Machine-learning estimates, not calculations

At the ML-r²SCAN+rVV10 level, F-43m CdSe(110) on Pm-3m CsBr(110) shows an ideal work of separation of 0.35 J m⁻². According to ML-r²SCAN+rVV10, a film of CoGa(110) on Rb2PtCl6(110) (remark: this method failed a lab check: work of separation) has an ideal work of separation of 0.52 J m⁻². According to ML-r²SCAN+rVV10, a film of LaBi(100) on MgTa2O6(100) (remark: this method failed a lab check: work of separation) has an ideal work of separation of 1.06 J m⁻². At the ML-r²SCAN+rVV10 level, I41md TaP(101) on Fm-3m Rh(110) shows an ideal work of separation of 4.6 J m⁻². At the ML-r²SCAN+rVV10 level, a film of Lu(0001) on Sr2PdO3(001) (remark: this method failed a lab check: work of separation) shows an ideal work of separation of 1.99 J m⁻². At the ML-r²SCAN+rVV10 level, Pnma PdGe(101) on P6/mmm HfB2(11-20) shows an ideal work of separation of 3.2 J m⁻². At the ML-r²SCAN+rVV10 level, a film of VP(10-10) on AgCd2GaS4(100) (remark: this method failed a lab check: work of separation) shows an ideal work of separation of 0.78 J m⁻². At the ML-r²SCAN+rVV10 level, a film of rhombohedral Ga2O3(0001) on CaI2(0001) shows an ideal work of separation of 0.29 J m⁻². At the ML-r²SCAN+rVV10 level, a film of PtSi(011) on Pd4S(110) shows an ideal work of separation of 3.83 J m⁻². According to ML-r²SCAN+rVV10, R-3m LiPb(10-11) on P-3m1 Sm2O2S(0001) (remark: this method failed a lab check: work of separation) has an ideal work of separation of 0.88 J m⁻². At the ML-r²SCAN+rVV10 level, a film of YZn(100) on LuNbO4(110) (remark: this method failed a lab check: work of separation) shows an ideal work of separation of 1.59 J m⁻². At the ML-r²SCAN+rVV10 level, the Mo2B(101) (CuAl2 type)–Al(111) interface (remark: this method has passed no lab check, and failed one on pairs that react) shows an ideal work of separation of 3.81 J m⁻². According to ML-r²SCAN+rVV10, a film of GeSe(100) on NaLuS2(0001) has an ideal work of separation of 0.35 J m⁻². At the ML-r²SCAN+rVV10 level, a film of Ir(110) on CaCN2(11-20) (remark: this method failed a lab check: work of separation) shows an ideal work of separation of 1.36 J m⁻². According to ML-r²SCAN+rVV10, a film of CoB(110) on Y3Ge4(001) has an ideal work of separation of 3.1 J m⁻². According to ML-r²SCAN+rVV10, a film of Cu3Sn(001) on WC(10-10) has an ideal work of separation of 2.43 J m⁻². At the ML-r²SCAN+rVV10 level, Pnnm RuAs2(010) on R-3c NdAlO3(10-11) shows an ideal work of separation of 0.83 J m⁻². At the ML-r²SCAN+rVV10 level, a film of NbP(001) on ZnAs(100) (remark: this method failed a lab check: work of separation) shows an ideal work of separation of 2.68 J m⁻². According to ML-r²SCAN+rVV10, Im-3m Fe(111) on P-3m1 MgO2H2(0001) (remark: this method failed a lab check: work of separation) has an ideal work of separation of 0.45 J m⁻². According to ML-r²SCAN+rVV10, Fm-3m ScS(100) on Fm-3m ThGe(100) has an ideal work of separation of 1.12 J m⁻². According to ML-r²SCAN+rVV10, a film of Yb(111) on YH2(111) has an ideal work of separation of 1.52 J m⁻². According to ML-r²SCAN+rVV10, a film of fcc Co(100) on WB(112) has an ideal work of separation of 4.82 J m⁻². According to ML-r²SCAN+rVV10, a film of Mo(110) on AgAlTe2(101) (remark: this method failed a lab check: work of separation) has an ideal work of separation of 2.29 J m⁻². At the ML-r²SCAN+rVV10 level, Pnma MoO3(100) on I41/a SrMoO4(001) shows an ideal work of separation of 0.53 J m⁻².